GaHf2PoPN2 in R-3m / ML-DFT-r2SCAN / ε_elec from r2SCAN 11.7